ML-r²SCAN+rVV10 with HSE06 band edges predicts that monolayer PbI2 on Y(10-10) (remark: this method failed a lab check) has an n-type SBH of 1.19 eV.

ML-r²SCAN+rVV10 with HSE06 band edges predicts that a ZrSiS contact to 1L SnO (remark: this method failed a lab check) has an n-type SBH of 2.55 eV.

ML-r²SCAN+rVV10 with HSE06 band edges gives a Rh(111) contact to 1L HfS$_2$ (remark: this method failed a lab check) an n-type SBH of 0.55 eV.

ML-r²SCAN+rVV10 with HSE06 band edges predicts that monolayer GaSe on TiC(100) (remark: this method failed a lab check) has an n-type SBH of 1.04 eV.

ML-r²SCAN+rVV10 with HSE06 band edges predicts that monolayer SnO on NiSi2(110) (remark: this method failed a lab check) has an n-type SBH of 1.51 eV.

ML-r²SCAN+rVV10 with HSE06 band edges predicts that a TaC(100) contact to 1L SnS$_2$ (remark: this method failed a lab check) has an n-type SBH of 0.14 eV.

ML-r²SCAN+rVV10 with HSE06 band edges predicts that a TiTe$_2$ contact to 1L GaTe (remark: this method failed a lab check) has an n-type SBH of 1.33 eV.

ML-r²SCAN+rVV10 with HSE06 band edges predicts that monolayer MoTe2 on PdBi2 (remark: this method failed a lab check) has an n-type SBH of 0.37 eV.

ML-r²SCAN+rVV10 with HSE06 band edges gives monolayer h-BN on Ta(100) (remark: this method failed a lab check) an n-type SBH of 1.68 eV.

ML-r²SCAN+rVV10 with HSE06 band edges predicts that a Rh(100) contact to 1L MoS$_2$ (remark: this method failed a lab check) has an n-type SBH of 0.89 eV.

ML-r²SCAN+rVV10 with HSE06 band edges predicts that monolayer MoSe2 on Mo(100) (remark: this method failed a lab check) has an n-type SBH of 0.75 eV.

ML-r²SCAN+rVV10 with HSE06 band edges gives a Ta(110) contact to 1L SnO (remark: this method failed a lab check) an n-type SBH of 1.60 eV.

ML-r²SCAN+rVV10 with HSE06 band edges predicts that monolayer h-BN on Co(0001) (remark: this method failed a lab check) has an n-type SBH of 2.12 eV.

ML-r²SCAN+rVV10 with HSE06 band edges gives a Ru(0001) contact to 1L ZrS$_3$ (remark: this method failed a lab check) an n-type SBH of 0.19 eV.

ML-r²SCAN+rVV10 with HSE06 band edges gives an Os(10$\bar{1}$0) contact to 1L Sb$_2$Te$_3$ (remark: this method failed a lab check) an n-type SBH of -0.06 eV.

ML-r²SCAN+rVV10 with HSE06 band edges predicts that a Mg(0001) contact to 1L PtTe$_2$ (remark: this method failed a lab check) has an n-type SBH of 0.85 eV.

ML-r²SCAN+rVV10 with HSE06 band edges predicts that monolayer MoSSe (Se side down) on RhTe2 (remark: this method failed a lab check) has an n-type SBH of 1.19 eV.

ML-r²SCAN+rVV10 with HSE06 band edges predicts that a Sb(01$\bar{1}$2) contact to 1L α-In$_2$Se$_3$ (tetrahedral In down) (remark: this method failed a lab check) has an n-type SBH of 0.35 eV.

ML-r²SCAN+rVV10 with HSE06 band edges gives a Bi(0001) contact to 1L GeSe (remark: this method failed a lab check) an n-type SBH of 0.96 eV.

ML-r²SCAN+rVV10 with HSE06 band edges gives an Au(100) contact to 1L SnSe$_2$ (remark: this method failed a lab check) an n-type SBH of 0.03 eV.

ML-r²SCAN+rVV10 with HSE06 band edges predicts that a ZrC(100) contact to 1L HfS$_2$ (remark: this method failed a lab check) has an n-type SBH of 0.22 eV.

ML-r²SCAN+rVV10 with HSE06 band edges gives a Tl(0001) contact to 1L BiOCl (remark: this method failed a lab check) an n-type SBH of -0.42 eV.

ML-r²SCAN+rVV10 with HSE06 band edges predicts that a Pt(100) contact to 1L antimonene (remark: this method failed a lab check) has an n-type SBH of 0.99 eV.

ML-r²SCAN+rVV10 with HSE06 band edges gives monolayer HfSe2 on TaC(100) (remark: this method failed a lab check) an n-type SBH of 0.19 eV.